These calculated values have been blurred a little, so none is exact.

Here the diffusion activation energy for Pt-vacancy-assisted migration of Pt-site Ni in platinum (Fm-3m, fcc) is given by approximate DFT-r2SCAN as about 1.3 eV.
Approximate DFT-r2SCAN | Mo solute in hcp Co at 450 K | Gibbs free energy of grain boundary segregation | about -0.12 eV
If approximate r2SCAN+rVV10 with HSE06 band edges is used for a bilayer with MoSe2 on top of TeO2 (remark: this method failed a lab check: barrier for holes), the resulting hole barrier from TeO2 into MoSe2 is -1.3 eV.
Approximate DFT-HSE06 [1 0 0] migration barrier for Hf migration by the interstitial mechanism in ZrO2 (P21/c, monoclinic, charge +2): about 1.9 eV.
The approximate DFT-HSE06 prediction for the charge-state transition level (0/-1) under the CBM of a C substitutional on O adjacent to a Cu interstitial defect (C_O–Cu_i) in alpha-aluminum(III) oxide (remark: a level of C_O–Cu_i may be missing) is about 3.0 eV.
If you need the [0 0 1] migration barrier for S_i migration in silicon(IV) oxide (P3221, α-quartz, q = -2), approximate DFT-HSE06 gives about 0.4 eV.
Density functional theory with approximate DFT-r2SCAN puts the [0 0 1] migration barrier for Ag_i migration in hafnium(IV) oxide (Pca21, polar orthorhombic, q = +1) at about 0.92 eV.
For the work of separation with slabs frozen at the interface geometry for crystalline Ti3ZrN4 on top of a-ZrO2, interfacial oxygen 7 nm⁻² (remark: a learned potential made the glass), the approximate DFT-r2SCAN value is 4.64 J m⁻².
Within the approximate DFT-HSE06 approximation, the acceptor ionization energy (0/-1) for La on Ca's site next to La on Ca's site in CaF2 (Fm-3m) (remark: the host may rearrange around La_Ca–La_Ca(-1)) takes the value 8.6 eV.
Entry for rhombohedral Sb2Te2Se(0001) deposited on rhombohedral CdCN2(01-12): approximate r2SCAN+rVV10 with HSE06 band edges hole barrier from Sb2Te2Se into CdCN2 = 1.16 eV.
We consider a Ga substitutional on Al adjacent to a S substitutional on N (Ga_Al–S_N) in wurtzite aluminium nitride, for which the approximate DFT-r2SCAN E(d = 3.08 Å) − E(nearest pair) for q = +1 (lowest found) is 0.10 eV.
The approximate DFT-r2SCAN number for the E(d = 3.3 Å) − E(nearest pair) for q = -1 (lowest found) of a C substitutional on N adjacent to a Ti substitutional on Si (C_N–Ti_Si) in beta-trisilicon tetranitride (P63/m) is about -0.15 eV.
We consider fluorite CaF2(110) deposited on trigonal SiO2(10-10), for which the approximate r2SCAN+rVV10 with HSE06 band edges electron barrier from SiO2 into CaF2 is 0.0 eV.
Approximate DFT-r2SCAN predicts the upper limit on E_mig for 3D diffusion for Mg_i migration in yttrium(III) fluoride (Pnma, orthorhombic, q = +2) to be about 2.64 eV.
Using approximate DFT-HSE06, we find that the interface segregation energy with respect to a bulk-like site in AlAs for interfacial As-site Sb in the AlAs/GaAs(001) heterostructure (1.56×10¹⁴ per cm²) is about -0.25 eV.
At the approximate DFT-HSE06 level, the charge-state transition level (+1/-1) referenced to the VBM for a Ca substitutional on Hf adjacent to a F substitutional on O (Ca_Hf–F_O) in monoclinic hafnium(IV) oxide (P21/c) (remark: the host may rearrange around Ca_Hf–F_O(+1)) is about 0.67 eV.
